Surrogate-model predictions for possibly hypothetical materials

When the AcH3F6(21-31) surface in #160 is calculated with ML-r2SCAN+rVV10, the surface energy γ is 0.44 J m⁻².
We ran ML-DFT (r2SCAN) on Ni2S(VS4) in Pnma and found that its estimated band gap is 0.00 eV.
We ran ML-DFT (r2SCAN) on CuCoLaGe2 in #119 and found that its formation energy per atom is -0.54 eV atom⁻¹.
When a CuAu(101)/MgB2(10−11) (aluminium diboride structure) stack is calculated with ML-r2SCAN+rVV10 (remark: this method failed a lab check), the work of separation (WoS) is 2.56 J m⁻².
We ran ML-DFT (r2SCAN) on AlTi2MgLi4 in #166 and found that its shear modulus is 30.1 GPa.
When the cubic Cs2TeBr6(100)/tetragonal Cu2ZnGeSe4(001) heterointerface is calculated with ML-r2SCAN+rVV10 with HSE06 band edges, the band offset VBM(Cs2TeBr6) − VBM(Cu2ZnGeSe4) is -1.52 eV.
When AgInMgCaS4 in #15 is calculated with ML-DFT (r2SCAN), the me* is 0.30 m0.
We ran ML-r2SCAN with HSE06 band edges on a PtSn2/6H-SiC(0001) stack (remark: this method failed a lab check) and found that its n-type Schottky barrier is 1.28 eV.
When the (01-18) surface of TiSnWO7 in R-3m (from the bulk band edges) is calculated with ML-hybrid DFT (HSE06), the IP is 9.14 eV.
When monolayer antimonene on Mo(100) is calculated with ML-r2SCAN+rVV10, the rigid work of separation is 4.33 J m⁻².
We ran ML-hybrid DFT (HSE06) on a fluorine-for-tellurium substitution (F(Te)) in GaAgSiTe4 in #82 (remark: further charges may be stable) and found that its donor level (+/0) above Ev is 0.95 eV.
We ran ML-DFT (r2SCAN) on the Zn2Cu4Ti3(001) surface in #63 and found that its surface energy γ is 1.85 J m⁻².
We ran ML-r2SCAN+rVV10 with HSE06 band edges on the trigonal Si3N4(10-10)/cubic Mg2Sn(110) heterointerface and found that its band offset VBM(Si3N4) − VBM(Mg2Sn) is -2.81 eV.
We ran ML-DFT (r2SCAN) on the Mn2MoTa3(101) surface in #123 and found that its surface energy γ is 3.21 J m⁻².
When MgPdBi2 in P3m1 is calculated with ML-DFT (r2SCAN), the ρ(300 K) is 38.3 micro-ohm cm.
When amorphous Si18Sb16S66 is calculated with an ML model of a learned potential, the density ρ is 2.56 g/cm³.
We ran an ML model of a dielectric-dependent hybrid + spin-orbit coupling on the interface of SrHfxTi1−xO3 (x = 0.5) with CaSnO3, (001) orientation, at the in-plane lattice constant of KTaO3 (remark: this method failed a lab check) and found that its band offset VBM(SrHf0.5Ti0.5O3) − VBM(CaSnO3) is 0.59 eV.
We ran ML-r2SCAN with HSE06 band edges on an arsenic-for-cadmium substitution (As(Cd)) in Be2CdSe3 in #43 (remark: further charges may be stable) and found that its acceptor level (0/-) above Ev is 2.03 eV.
When NaV5P3Pb3O20 in #9 is calculated with ML-r2SCAN+U, the me* is 12.4 m0.
We ran ML-r2SCAN with HSE06's shift on a-Ge0.44Te0.26Ti0.23Ta0.07O2.035 (remark: a learned potential made the glass; this method failed a lab check) and found that its estimated Tauc optical gap is 4.10 eV.
When Ta3BiNa9K3O16 in #160 is calculated with ML-hybrid DFT (HSE06), the estimated band gap is 3.78 eV.
We ran ML-DFT (r2SCAN) on the a-SiO2/a-HfO2 heterostructure with a ternary oxide interlayer of 50 cation% Gd and 50 cation% Ti (remark: a learned potential made the glass; this method failed a lab check; the HfO2 is largely crystalline) and found that its ΔVth is -0.221 V.
When ScMoO3F in #2 is calculated with ML-hybrid DFT (HSE06), the optical dielectric constant is 4.86.
When AgPSnS3 in #156 is calculated with ML-hybrid DFT (HSE06), the estimated band gap is 1.28 eV.
We ran ML-r2SCAN+rVV10 on amorphous Y38Si38Al24 oxide (remark: a learned potential made the glass) and found that its elastic modulus (E) is 100 GPa.
We ran ML-DFT (r2SCAN) on a dilute Ca solute in Cr in #229 and found that its solution energy relative to the elemental solute is 3.74 eV.
We ran ML-r2SCAN+rVV10 on bilayer Ta3SeI7 (remark: this method failed a lab check) and found that its interlayer separation energy is 0.264 J m⁻².
We ran ML-DFT (r2SCAN) on a neutral missing nitrogen atom (v(N)) in AlMgON in #29 (μ_N at the N-rich limit) and found that its E_f is 5.81 eV.
We ran ML-DFT (r2SCAN) on Zr and In on each other's sites in ZrIn2SrN4 in #160 (charge: 0) and found that its ΔE for site exchange of a nearby atom pair is -0.04 eV.
We ran ML-r2SCAN+rVV10 with HSE06 band edges on interstitial iodine (I(i)) in C13H9IN2O2 in #2 (remark: further charges may be stable) and found that its acceptor level (0/-) above Ev is 1.98 eV.
We ran ML-DFT (r2SCAN) on a ZrSi/Ga2AsSb(110) stack and found that its interface energy per unit area is 0.76 J m⁻².
We ran ML-r2SCAN with HSE06 band edges on Cr on Sc's site in Sc3SbS6 in R3 (remark: further charges may be stable) and found that its donor level (+/0) above Ev is 0.05 eV.